# Properties predicted by machine learning for known or invented materials (not simulated directly)

Crystal & Symmetry & Method & Result \\
\hline
trigonal Cu1 F6 Mg1 Sn1 & P$\bar{3}$1c, trigonal & ML-HSE06 & estimated minimum direct energy gap 2.60 eV \\
monoclinic F9 Nb6 O8 Te1 & P2, monoclinic & ML-r2SCAN+rVV10 & second-order elastic constant C$_{12}$ 43 GPa \\
tetragonal Fe2 Ge2 La1 & I4/mmm, tetragonal & ML-r2SCAN & maximum plasma energy ħω_p 3.64 eV \\
rhombohedral N4 Sc3 Zr2 & R$\bar{3}$m, rhombohedral & ML-r2SCAN & interband contribution to ε$_2$ at 2 eV 9.3 \\